Calculated results with some random noise added

HfO2 (Pca21), Sc on Hf's site next to a vacancy of O / approximate HSE06 / energy of the 0/-1 transition above the valence band top: 3.85 eV
4H-SiC, complex of magnesium on the silicon site and interstitial oxygen / approximate HSE06 / location of ε(-1/-2) above the valence band edge: 2.37 eV
Al2O3, Na in interstitial configuration in the +1 charge state, θ-phase / approximate r2SCAN / energy barrier for diffusion (excluding formation) (along [0 1 0]): 0.76 eV
C-type Y2O3, Ca-on-Y substitution next to one N atom in place of a host O atom / approximate HSE06 / E(+2/+1) − E_VBM: 1.87 eV
monoclinic ZrO2, mobile interstitial Ti in charge state +2 / approximate r2SCAN (remark: If the spin changes on the way, to 2 unpaired electrons, the barrier in HSE06 could be as low as 2.35 eV) / hopping barrier for long-range diffusion (along [1 0 1]): 2.69 eV
alpha-quartz SiO2 (P3221), C on Si's site next to Ge on Si's site / approximate HSE06 / charge-neutral pair binding energy: 0.26 eV
C (Fd-3m), As_C substitution paired with tin substituting for carbon / approximate HSE06 (remark: As_C–Sn_C(0) may not be converged; As_C–Sn_C(-1) may not be converged; at or just beyond a band edge in HSE06) / 0/-1 thermodynamic level (from VBM): 5.42 eV
zinc-blende ZnS, vacant zinc site next to a vacancy on the zinc site / approximate HSE06 (remark: v_Zn–v_Zn(-4) is lower with its parts further apart; v_Zn–v_Zn(-4) may not be converged; v_Zn–v_Zn can rearrange into a lower defect) / energy of the -3/-4 transition above the valence band top: 2.33 eV